The numbers that follow are not calculations or measurements: all are machine-learned estimates of what the specified method would give. Some random noise has been added.

The work of separation obtained with ML-r2SCAN+rVV10 for Sn(100)/RuSi(110) (caesium chloride structure) with Ti at an areal density of 13.9 nm^-2 between film and substrate (remark: this method has passed no lab check, and failed one on pairs that react) is 3.02 J/m2.
For a system consisting of one Mg atom in place of a host Si atom at the junction of Mo and Si(110) (remark: an idealized interface), the ML-r2SCAN bulk-to-interface segregation energy is about -2.9 eV.
Density functional theory with ML-HSE06 puts the neutral binding energy (referenced to the two isolated neutral defects, positive if pairing is favoured) for a complex of N occupying one O site and P on the O sublattice at nearest-neighbour separation in wurtzite BeO at 2.6 eV.
We consider the ScPt3/Si(111) interface with the Nb interstitial (remark: an idealized interface), for which the ML-r2SCAN segregation energy (dopant energy at the best interface site minus that inside the semiconductor) is -1.8 eV.
Applied to a defect pair in monolayer MoSe2 with a single P atom replacing Mo next to one Ge atom in place of a host Mo atom (remark: all defects neutral), ML-HSE06 gives the defect-pair binding energy as about 0.8 eV.
If you need the segregation energy (energy change on moving the dopant from inside the semiconductor to its most stable interface site) for Mn at an interstitial site located at the Ge(110)/Ni2Ge (Co2Si type) boundary (remark: an idealized interface), ML-r2SCAN gives -3.4 eV.
With exchange and correlation described by ML-HSE06, the binding energy (neutral pair relative to its separate neutral parts, positive if bound) for monolayer MoS2 containing Bi at a site normally held by S and a single Fe adatom as nearest neighbours is 1.1 eV.
For reference, the ML-HSE06 pair binding strength (energy by which the neutral pair lies below its separate neutral constituents) for a defect pair in Al2O3 (C2/m) with Cu at an interstitial site next to an extra C atom between lattice sites is 3.3 eV.
